formula & method & remark & result \\
\hline
GaSb$_{0.5}$As$_{0.5}$/GaSb$_{0.0625}$As$_{0.9375}$ heterostructure on GaAs(110) & ML-HSE06+SOC & this method failed a lab check & valence-band edge of GaAs$_{0.5}$Sb$_{0.5}$ above that of GaAs$_{0.9375}$Sb$_{0.0625}$ 0.55 eV \\
GaSb/AlAs0.1875Sb0.8125 on GaAs(001) & ML-HSE06+SOC & this method failed a lab check & valence-band edge of GaSb above that of AlAs$_{0.1875}$Sb$_{0.8125}$ 0.63 eV \\
Si/Si$_{0.875}$Ge$_{0.03125}$Sn$_{0.09375}$ heterostructure on Ge(001) & ML-HSE06+SOC & this method failed a lab check & valence-band edge of Si above that of Si$_{0.875}$Ge$_{0.03125}$Sn$_{0.09375}$ -0.11 eV \\
In0.6875Ga0.3125P/GaAs on InP(001) & ML-HSE06+SOC & this method failed a lab check & valence-band edge of In$_{0.6875}$Ga$_{0.3125}$P above that of GaAs -0.48 eV \\
In$_{0.0625}$Ga$_{0.9375}$As$_{0.6875}$Sb$_{0.3125}$/InP$_{0.75}$As$_{0.25}$ heterostructure on InP(001) & ML-HSE06+SOC & this method failed a lab check & valence-band edge of In$_{0.0625}$Ga$_{0.9375}$As$_{0.6875}$Sb$_{0.3125}$ above that of InAs$_{0.25}$P$_{0.75}$ 0.59 eV \\
Al$_{0.5625}$Ga$_{0.4375}$As$_{0.6875}$P$_{0.3125}$/GaP heterostructure on GaP(001) & ML-HSE06+SOC & this method failed a lab check & valence-band edge of Al$_{0.5625}$Ga$_{0.4375}$As$_{0.6875}$P$_{0.3125}$ above that of GaP 0.20 eV \\
MgTe$_{0.125}$S$_{0.875}$/GaSb$_{0.6875}$As$_{0.3125}$ heterostructure on In$_{0.125}$Ga$_{0.875}$P(110) & ML-HSE06+SOC & this method failed a lab check & valence-band edge of MgS$_{0.875}$Te$_{0.125}$ above that of GaAs$_{0.3125}$Sb$_{0.6875}$ -2.45 eV \\
In0.25Ga0.75N/In0.3125Al0.625Ga0.0625N on Mg0.3125Zn0.6875O(10−10) & ML-HSE06+SOC & this method failed a lab check & valence-band edge of In$_{0.25}$Ga$_{0.75}$N above that of In$_{0.3125}$Al$_{0.625}$Ga$_{0.0625}$N 0.24 eV \\
Ga$_{0.5}$Al$_{0.5}$N/Zn$_{0.8125}$Mg$_{0.1875}$O heterostructure on GaN(0001) & ML-HSE06+SOC & this method failed a lab check & valence-band edge of Al$_{0.5}$Ga$_{0.5}$N above that of Mg$_{0.1875}$Zn$_{0.8125}$O -0.25 eV \\
In0.125Ga0.875As/GaAs0.375P0.625 on Si0.25Ge0.75(001) & ML-HSE06+SOC & this method failed a lab check & valence-band edge of In$_{0.125}$Ga$_{0.875}$As above that of GaAs$_{0.375}$P$_{0.625}$ 0.28 eV \\
GaSb$_{0.125}$As$_{0.875}$/GaP$_{0.4375}$As$_{0.5625}$ heterostructure on GaP$_{0.9375}$Sb$_{0.0625}$(001) & ML-HSE06+SOC & this method failed a lab check & valence-band edge of GaAs$_{0.875}$Sb$_{0.125}$ above that of GaAs$_{0.5625}$P$_{0.4375}$ 0.52 eV \\
GaAs0.4375P0.5625/In0.125Al0.875P on Ge(110) & ML-HSE06+SOC & this method failed a lab check & valence-band edge of GaAs$_{0.4375}$P$_{0.5625}$ above that of In$_{0.125}$Al$_{0.875}$P 0.69 eV \\
In$_{0.0625}$Al$_{0.9375}$As$_{0.1875}$P$_{0.8125}$/In$_{0.1875}$Al$_{0.8125}$As$_{0.125}$P$_{0.875}$ heterostructure on Ge(110) & ML-HSE06+SOC & this method failed a lab check & valence-band edge of In$_{0.0625}$Al$_{0.9375}$As$_{0.1875}$P$_{0.8125}$ above that of In$_{0.1875}$Al$_{0.8125}$As$_{0.125}$P$_{0.875}$ 0.00 eV \\
GaP$_{0.375}$As$_{0.625}$/AlP$_{0.4375}$As$_{0.5625}$ heterostructure on GaAs(001) & ML-HSE06+SOC & this method failed a lab check & valence-band edge of GaAs$_{0.625}$P$_{0.375}$ above that of AlAs$_{0.5625}$P$_{0.4375}$ 0.62 eV \\
Ga$_{0.875}$In$_{0.125}$Sb/AlSb$_{0.875}$P$_{0.125}$ heterostructure on InP(110) & ML-HSE06+SOC & this method failed a lab check & valence-band edge of In$_{0.125}$Ga$_{0.875}$Sb above that of AlP$_{0.125}$Sb$_{0.875}$ 0.65 eV \\
In$_{0.5}$Al$_{0.5}$As$_{0.875}$P$_{0.125}$/In$_{0.25}$Al$_{0.25}$Ga$_{0.5}$Sb heterostructure on InP(110) & ML-HSE06+SOC & this method failed a lab check & valence-band edge of In$_{0.5}$Al$_{0.5}$As$_{0.875}$P$_{0.125}$ above that of In$_{0.25}$Al$_{0.25}$Ga$_{0.5}$Sb -1.21 eV \\